Surrogate-model predictions

Tm(10-11) on top of Hf$_{2}$Si(001) by ML-predicted r2SCAN+rVV10 → work of separation 3.3 J/m2
Ho(0001) on top of Ba$_{3}$Nb$_{2}$O$_{8}$(0001) by ML-predicted r2SCAN+rVV10 (remark: this method failed a lab check: work of separation) → work of separation 1.2 J/m2
XeF$_{2}$(101) on top of AgTcO$_{4}$(112) by ML-predicted r2SCAN+rVV10 → work of separation 0.3 J/m2
P21/c La2SiO5(100) on F-43m BeSe(100) by ML-predicted r2SCAN+rVV10 → work of separation 1.7 J/m2
Rb$_{2}$Se(110) on top of SiO$_{2}$(100) [P4$_{1}$2$_{1}$2] by ML-predicted r2SCAN+rVV10 → work of separation 1.6 J/m2
P63/mmc Cr2AlC(0001) on P41212 SiO2(101) by ML-predicted r2SCAN+rVV10 (remark: this method failed a lab check: work of separation) → work of separation 2.8 J/m2
ZrTe$_{2}$(0001) on top of TaSi$_{2}$(0001) by ML-predicted r2SCAN+rVV10 → work of separation 0.9 J/m2
Pnma PdSi(101) on Cmcm NbB(001) by ML-predicted r2SCAN+rVV10 → work of separation 3.9 J/m2
ZrB$_{2}$(0001) on top of PrOCl(001) by ML-predicted r2SCAN+rVV10 (remark: this method failed a lab check: work of separation) → work of separation 0.9 J/m2
CoSi(110) on top of CsGeI$_{3}$(11-20) by ML-predicted r2SCAN+rVV10 (remark: this method failed a lab check: work of separation) → work of separation 0.4 J/m2
CuAu(110) on top of Pd$_{2}$Si(10-10) by ML-predicted r2SCAN+rVV10 → work of separation 2.8 J/m2
V$_{2}$AlC(0001) on top of NaI(100) by ML-predicted r2SCAN+rVV10 (remark: this method failed a lab check: work of separation) → work of separation 0.8 J/m2
R-3m LaCuO2(01-12) on R-3 CrBr3(0001) by ML-predicted r2SCAN+rVV10 → work of separation 0.4 J/m2
MgO(100) on top of Ca$_{4}$Sb$_{2}$O(001) by ML-predicted r2SCAN+rVV10 → work of separation 0.5 J/m2
Nb$_{3}$Pt(110) on top of TaN(10-10) [P-62m] by ML-predicted r2SCAN+rVV10 → work of separation 4.5 J/m2
Mo$_{3}$Ge(100) on top of LaMg$_{3}$(100) by ML-predicted r2SCAN+rVV10 → work of separation 2.6 J/m2
Ni$_{3}$S$_{2}$(21-31) on top of Ti$_{3}$Al(10-10) by ML-predicted r2SCAN+rVV10 → work of separation 3.4 J/m2
IrSi(101) on top of CuGaS$_{2}$(110) by ML-predicted r2SCAN+rVV10 (remark: this method failed a lab check: work of separation) → work of separation 1.2 J/m2
Ag$_{2}$F(10-10) on top of NbIr(101) by ML-predicted r2SCAN+rVV10 → work of separation 2.5 J/m2
Sn(101) on top of MnF$_{2}$(100) by ML-predicted r2SCAN+rVV10 (remark: this method failed a lab check: work of separation) → work of separation 0.4 J/m2
Pmc21 AlGaN2(100) [wurtzite (11-20)] on Pbcn BiVO4(010) by ML-predicted r2SCAN+rVV10 → work of separation 2.2 J/m2
Pd(001)–Zr-terminated Zr$_{2}$SnC(0001) interface by ML-predicted r2SCAN+rVV10 (remark: this method has passed no lab check, and failed one on pairs that react) → work of separation 5.4 J/m2
Fd-3m PrPt2(111) on C2/c Pd5B2(100) by ML-predicted r2SCAN+rVV10 → work of separation 3.4 J/m2
V$_{3}$B$_{2}$(100) on top of RuAl(100) by ML-predicted r2SCAN+rVV10 → work of separation 7.8 J/m2
RbAlF$_{4}$(100) on top of CaZnF$_{4}$(101) by ML-predicted r2SCAN+rVV10 → work of separation 0.9 J/m2
Cu$_{2}$CdSiTe$_{4}$(110) on top of CuAlTe$_{2}$(110) by ML-predicted r2SCAN+rVV10 → work of separation 0.8 J/m2
R-3m CdCN2(01-12) on P-3m1 SrMg2As2(10-11) by ML-predicted r2SCAN+rVV10 → work of separation 0.8 J/m2
rhombohedral BaSnF6(01-12)/orthorhombic BeSiN2(010) interface by ML-predicted r2SCAN+rVV10 → work of separation 1.7 J/m2
PdSi(111) on top of Li(110) by ML-predicted r2SCAN+rVV10 → work of separation 2.2 J/m2
CuAl$_{2}$(110) on top of TiSb$_{2}$(110) by ML-predicted r2SCAN+rVV10 → work of separation 1.8 J/m2
NiS(11-20) on top of Nb$_{3}$Se$_{4}$(11-20) by ML-predicted r2SCAN+rVV10 → work of separation 0.8 J/m2
ZnSiAs$_{2}$(110) on top of rhombohedral LaAlO$_{3}$(10-14) by ML-predicted r2SCAN+rVV10 → work of separation 1.8 J/m2